These calculated values have been blurred a little, so none is exact

gallium arsenide GaAs (F-43m), silicon interstitial migration, zinc-blende, q=+2; approximate DFT (r2SCAN); migration barrier (in all three dimensions): 0.65 eV